{"formula": "orthorhombic CaYRh2Al4", "sg": "Amm2, #38", "xc": "ML-r2SCAN meta-GGA", "imaginary part of the dielectric constant due to interband transitions at 1 eV": 30.6}
{"formula": "orthorhombic CaLaRu10", "sg": "Pmmm, #47", "xc": "ML-r2SCAN meta-GGA", "imaginary part of the dielectric constant due to interband transitions at 1 eV": 61}
{"formula": "hexagonal Sc8Al14Ni2Ir5", "sg": "P-62m, #189", "xc": "ML-r2SCAN meta-GGA", "imaginary part of the dielectric constant due to interband transitions at 1 eV": 34.4}
{"formula": "hexagonal Mn3Sn2Ge", "sg": "P6/mmm, #191", "xc": "ML-r2SCAN meta-GGA", "imaginary part of the dielectric constant due to interband transitions at 1 eV": 25.3}
{"formula": "Ta6Ti5Si3Ge10", "sg": "P3112", "xc": "ML-r2SCAN meta-GGA", "imaginary part of the dielectric constant due to interband transitions at 1 eV": 28.2}
{"formula": "CuRh2", "sg": "P4/mmm", "xc": "ML-r2SCAN meta-GGA", "imaginary part of the dielectric constant due to interband transitions at 1 eV": 75}
{"formula": "Y2ScPtAl3Ge2", "sg": "Amm2", "xc": "ML-r2SCAN meta-GGA", "imaginary part of the dielectric constant due to interband transitions at 1 eV": 16.1}
{"formula": "tetragonal Ca3LaInPtRh", "sg": "I-4, #82", "xc": "ML-r2SCAN meta-GGA", "imaginary part of the dielectric constant due to interband transitions at 1 eV": 29.3}
{"formula": "Ni7AlAs2", "sg": "I4/mmm", "xc": "ML-r2SCAN meta-GGA", "imaginary part of the dielectric constant due to interband transitions at 1 eV": 52.9}
{"formula": "monoclinic Y2In2Ge3", "sg": "C2/m, #12", "xc": "ML-r2SCAN meta-GGA", "imaginary part of the dielectric constant due to interband transitions at 1 eV": 32.5}
{"formula": "orthorhombic Sr2InN", "sg": "Cmcm, #63", "xc": "ML-r2SCAN meta-GGA", "imaginary part of the dielectric constant due to interband transitions at 1 eV": 7.7}
{"formula": "orthorhombic SmSc2Si4Ag2Pd9", "sg": "Amm2, #38", "xc": "ML-r2SCAN meta-GGA", "imaginary part of the dielectric constant due to interband transitions at 1 eV": 31.3}
{"formula": "rhombohedral Rh6In", "sg": "R-3, #148", "xc": "ML-r2SCAN meta-GGA", "imaginary part of the dielectric constant due to interband transitions at 1 eV": 79}
{"formula": "ScZrSi", "sg": "P-62m", "xc": "ML-r2SCAN meta-GGA", "imaginary part of the dielectric constant due to interband transitions at 1 eV": 25.2}
{"formula": "orthorhombic Mg2Ag7Al2", "sg": "Imm2, #44", "xc": "ML-r2SCAN meta-GGA", "imaginary part of the dielectric constant due to interband transitions at 1 eV": 36.4}
{"formula": "cubic Ni2CuSc", "sg": "Fm-3m, #225", "xc": "ML-r2SCAN meta-GGA", "imaginary part of the dielectric constant due to interband transitions at 1 eV": 30.1}
{"formula": "tetragonal GaNb2ZnAl", "sg": "I-4m2, #119", "xc": "ML-r2SCAN meta-GGA", "imaginary part of the dielectric constant due to interband transitions at 1 eV": 33.0}
{"formula": "tetragonal NiGa5", "sg": "I4/mcm, #140", "xc": "ML-r2SCAN meta-GGA", "imaginary part of the dielectric constant due to interband transitions at 1 eV": 58}
{"formula": "tetragonal Ag2HgSbSe4", "sg": "I-42m, #121", "xc": "ML-r2SCAN+rVV10", "imaginary part of the dielectric constant due to interband transitions at 1 eV": 4.51}
{"formula": "orthorhombic Sb6Al5Si", "sg": "Immm, #71", "xc": "ML-r2SCAN meta-GGA", "imaginary part of the dielectric constant due to interband transitions at 1 eV": 8.6}
{"formula": "tetragonal Y4AgZn", "sg": "P4/mmm, #123", "xc": "ML-r2SCAN meta-GGA", "imaginary part of the dielectric constant due to interband transitions at 1 eV": 29.0}
{"formula": "Si2MnSnN", "sg": "P4/mmm", "xc": "ML-r2SCAN meta-GGA", "imaginary part of the dielectric constant due to interband transitions at 1 eV": 31.9}
{"formula": "Sr2ScZn3", "sg": "P4/mmm", "xc": "ML-r2SCAN meta-GGA", "imaginary part of the dielectric constant due to interband transitions at 1 eV": 23.4}
{"formula": "monoclinic Mg3Al2Sn2", "sg": "C2/m, #12", "xc": "ML-r2SCAN meta-GGA", "imaginary part of the dielectric constant due to interband transitions at 1 eV": 24.6}
{"formula": "orthorhombic Mn3Al2Ge", "sg": "Cmmm, #65", "xc": "ML-r2SCAN meta-GGA", "imaginary part of the dielectric constant due to interband transitions at 1 eV": 32.8}
{"formula": "TaCrNi2Ir12", "sg": "P-1", "xc": "ML-r2SCAN meta-GGA", "imaginary part of the dielectric constant due to interband transitions at 1 eV": 77}
{"formula": "monoclinic Sr2Zn9Cr3In7Au", "sg": "Cm, #8", "xc": "ML-r2SCAN meta-GGA", "imaginary part of the dielectric constant due to interband transitions at 1 eV": 52.5}
{"formula": "rhombohedral Hf2Zr3Ni", "sg": "R-3m, #166", "xc": "ML-r2SCAN meta-GGA", "imaginary part of the dielectric constant due to interband transitions at 1 eV": 47.2}
{"formula": "Nb2PdN", "sg": "R3m", "xc": "ML-r2SCAN meta-GGA", "imaginary part of the dielectric constant due to interband transitions at 1 eV": 41.9}
{"formula": "Y3Ag3Al8", "sg": "Immm", "xc": "ML-r2SCAN meta-GGA", "imaginary part of the dielectric constant due to interband transitions at 1 eV": 38.0}
{"formula": "tetragonal Co3SnHg4", "sg": "P4/mmm, #123", "xc": "ML-r2SCAN meta-GGA", "imaginary part of the dielectric constant due to interband transitions at 1 eV": 33.5}
{"formula": "Ti2ReBe", "sg": "P4/mmm", "xc": "ML-r2SCAN meta-GGA", "imaginary part of the dielectric constant due to interband transitions at 1 eV": 26.4}